amorphous Si88La12 oxynitride with 9% N; an ML model of a learned potential; volumetric mass density 2.81 g cm⁻³
cubic CaSrInNbO6(210) surface (space group F-43m, no. 216); ML-DFT-r2SCAN; surface energy σ 1.28 J/m²
monoclinic lead hafnium oxide PbHf2O6(001) surface (space group C2/c, no. 15), from the bulk band edges; ML-DFT-HSE06; IP 7.67 eV
trigonal NdIrSbO6 (space group P312, no. 149); ML-PBEsol+U; static ε_r 15.2